{"compound": "AuHfTa (0 0 1) surface", "space_group": "P4/nmm", "method": "ML-r2SCAN", "work function [eV]": 4.7}
{"compound": "CdMgTe2", "space_group": "I-42d", "system": "temperature: 300", "method": "ML-r2SCAN", "direction-averaged phonon thermal conductivity of the isotopically pure crystal at room temperature from the Boltzmann transport equation with r2SCAN [W/(m K)]": 5}
{"compound": "I4/mmm MoSi2(001) on Ia-3 Lu2O3(100)", "method": "ML-r2SCAN+rVV10 with HSE06 band edges", "remark": "this method failed a lab check", "E_c − E_F at the interface [eV]": 2.1}
{"compound": "CoAl(110) on TiO2(110) (rutile structure)", "method": "ML-r2SCAN+rVV10", "remark": "this method failed a lab check", "work of separation [J m-2]": 1.4}
{"compound": "As3GaO9", "space_group": "P2_1", "method": "ML-r2SCAN", "hole effective mass [mₑ]": 10}
{"compound": "KCuU2V2O12", "space_group": "Pc", "method": "ML-HSE06, on the structure from r2SCAN+U", "electronic contribution to the dielectric constant": 3.8}
{"compound": "WB on Si(001), with Er segregated at the interface", "method": "ML-r2SCAN", "γ_int [J m-2]": 1.3}
{"compound": "CaPb3Te4", "space_group": "P21", "method": "ML-r2SCAN", "estimated electronic band gap [eV]": 1.4}
{"compound": "antiperovskite La3NSn (2 1 0) surface", "method": "ML-r2SCAN+rVV10", "surface energy σ [J m-2]": 1.2}
{"compound": "PbHf on amorphous HfO2", "method": "ML-r2SCAN", "remark": "a learned potential made the glass; this method failed a lab check", "effective work function (EWF) [eV]": 3.6}
{"compound": "Li8MnNa4O7", "space_group": "C2", "system": "300 K", "method": "ML-r2SCAN+U", "isotopically pure lattice thermal conductivity [W/(m K)]": 2.8}
{"compound": "Au2IrSb3Ta6Yb12 (1 0 1) surface", "space_group": "Cccm", "method": "ML-RPBE", "OOH adsorption energy (RPBE) [eV]": 1.7}
{"compound": "monoclinic BiVO4(110) on α-GaGeTe(0001)", "method": "ML-r2SCAN+rVV10 with HSE06 band edges", "VBO (film − the substrate) [eV]": -1.9}
{"compound": "GaK2Sb2", "space_group": "Pnma", "method": "ML-r2SCAN+rVV10", "direction-averaged phonon thermal conductivity of the isotopically pure crystal at room temperature from the Boltzmann transport equation with r2SCAN [W/(m K)]": 0.5}
{"compound": "amorphous Cu72Hf28 oxynitride with 38% N", "method": "ML-r2SCAN+rVV10", "remark": "a learned potential made the glass", "ΔE_form [eV per atom]": -1.5}
{"compound": "K7NaPb4Cl16", "space_group": "Cm", "system": "(010) surface", "method": "ML-r2SCAN+rVV10", "surface energy σ [J m-2]": 0.3}
{"compound": "InMgO6Sb", "space_group": "C2/c", "method": "ML-r2SCAN+U", "electron effective mass m* [mₑ]": 0.4}
{"compound": "1L WSe2 on a 1T-TmS2 electrode", "method": "ML-r2SCAN+rVV10 with HSE06 band edges", "remark": "this method failed a lab check", "E_c − E_F at the interface [eV]": 1.2}
{"compound": "LaPt/amorphous HfO2 gate stack", "method": "ML-r2SCAN", "remark": "a learned potential made the glass", "work of adhesion W_ad for rigid separation [J m-2]": 2.7}
{"compound": "Fe15P64Ru", "space_group": "C2", "system": "temperature: 300", "method": "ML-r2SCAN", "direction-averaged phonon thermal conductivity of the isotopically pure crystal at room temperature from the Boltzmann transport equation with r2SCAN [W/(m K)]": 25}
{"compound": "Sb", "space_group": "Fm-3m", "system": "dilute W solute", "method": "ML-r2SCAN", "solution energy E_sol (elemental solute reference) [eV]": 2.7}
{"compound": "amorphous Sn13Ge35Si9Te43 (at.%)", "method": "ML-r2SCAN+rVV10", "remark": "a learned potential made the glass", "density [g/cm³]": 5.4}
{"compound": "SnO2 (tin dioxide)", "space_group": "P4_2/mnm", "system": "Al_{Sn}", "method": "ML-HSE06", "remark": "further charges may be stable", "ε(0/−) − E_v [eV]": 0.7}
{"compound": "GePu3Se4", "space_group": "Pmm2", "system": "plutonium vacancy (V_{Pu}) diffusion, ion charge: 2, path: the easiest", "method": "ML-r2SCAN+rVV10 on a learned potential's paths", "migration barrier [eV]": 1.6}
{"compound": "La4NiAg3", "space_group": "P4/mmm", "method": "ML-r2SCAN", "bulk modulus B_0 [GPa]": 56}
{"compound": "Al2SeSn", "space_group": "I-42d", "system": "Se_{Al}", "method": "ML-HSE06", "remark": "further charges may be stable", "ε(0/−) − E_v [eV]": 0.7}
{"compound": "P (phosphorus)", "space_group": "Cmce", "system": "dilute Ga solute", "method": "ML-r2SCAN+rVV10", "solution energy E_sol (elemental solute reference) [eV]": 0.5}
{"compound": "amorphous Se72Al17Sc11 oxynitride with 24% N", "method": "an ML model of a learned potential", "density [g/cm³]": 3.8}
{"compound": "Zr (zirconium)", "space_group": "P6_3/mmc", "system": "dilute Pd solute", "method": "ML-r2SCAN", "solution energy E_sol (elemental solute reference) [eV]": -0.5}
{"compound": "BaHf0.25Ti0.75O3/SrZrO3 interface, (001) orientation, at the in-plane lattice constant of Ba0.5Sr0.5ZrO3", "method": "an ML model of a dielectric-dependent hybrid+SOC", "remark": "this method failed a lab check", "CBO (second layer − the first layer) [eV]": 1.9}
{"compound": "BaCl2O2 (1 0 1) surface", "space_group": "Fmm2", "method": "ML-r2SCAN+U", "ionization potential [eV]": 6.3}
{"compound": "Mg5Ge14Te15S6", "space_group": "P42/m", "method": "ML-HSE06", "electronic contribution to the dielectric constant": 11}